- film of Ag3Mo on a-HfO2: ML-r²SCAN (remark: a learned potential made the glass; this method failed a lab check) effective work function 4.01 eV
- Au3Mo on amorphous HfO2: ML-r²SCAN (remark: a learned potential made the glass; this method failed a lab check) effective work function 4.59 eV